Estimates for ideal, clean interfaces

{"compound": "CoPt(101) grown on body-centered cubic W(110)", "method": "estimated r²SCAN+rVV10", "work of separation [J/m²]": 5.06}
{"compound": "Im-3m Fe(110) on Pm-3m Ba3SnO(100)", "method": "estimated r²SCAN+rVV10", "work of separation [J/m²]": 1.94}
{"compound": "Bi2Ru2O7(110) grown on Cu2SiS3(010)", "method": "estimated r²SCAN+rVV10", "remark": "this method failed a lab check: work of separation", "work of separation [J/m²]": 1.87}
{"compound": "PbO(100) grown on MgF2(110)", "method": "estimated r²SCAN+rVV10", "work of separation [J/m²]": 0.27}